Rough figures, taken from calculations and perturbed at random

When the -1 state of interstitial F in ZrO2 (tetragonal) is calculated with approximate r2SCAN (remark: With this defect the whole of the smaller supercell can distort from the tetragonal structure, and fall in r2SCAN by 0.4 eV), the activation energy for migration (in all three dimensions) is 1.47 eV.
When diffusing Ga interstitials with charge +1 in bulk hexagonal BN is calculated with approximate r2SCAN, the energy barrier for diffusion (excluding formation) (within the (0 0 1) plane) is 0.01 eV.